Calculated results with some random noise added

Crystal	Symmetry	System	Functional	Remark	Result
Cu2O	Pn-3m	migration of interstitial argon, cuprite, charge 0	approximate HSE06	-	kinetic barrier to long-range diffusion (in all three dimensions) 0.01 eV
InP	-	vacancy-mediated La_In (V_In partner) in the -3 charge state, zinc-blende	approximate HSE06	The r2SCAN search in 216 sites also met a path whose top is at only about 1.9 eV	activation energy for migration (in all three dimensions) 1.74 eV
silicon	-	diffusing B interstitials with charge +1	approximate r2SCAN	-	hopping barrier for long-range diffusion (in all three dimensions) 0.71 eV
Au	-	Mn_Au with a neighbouring V_Au, fcc	approximate r2SCAN	-	hopping barrier for long-range diffusion (in all three dimensions) 0.75 eV
Si2N2O	Cmc21	migration of interstitial iron, orthorhombic, charge 0, unpaired electrons: 2	approximate r2SCAN	-	rate-limiting migration barrier (along [0 0 1]) 0.47 eV
θ-Al2O3	-	Cl on interstitial sites carrying total charge +1	approximate r2SCAN	-	activation energy for migration (along [0 1 0]) 0.14 eV
GaN	-	In interstitial [+1], wurtzite	approximate r2SCAN	In r2SCAN a form with the displaced host atom further from the guest, or the host further rearranged, lies up to 0.2 eV below the lowest compact form	rate-limiting migration barrier (within the (0 0 1) plane) 0.9 eV
TiO2	-	substitutional Sc on the Ti sublattice diffusing with a Ti vacancy in the -5 charge state, rutile	approximate r2SCAN	The guest and the vacancy have formal charges of one sign, so they may repel, and be kept together only by the definition	energy barrier for diffusion (excluding formation) (in all three dimensions) 2.1 eV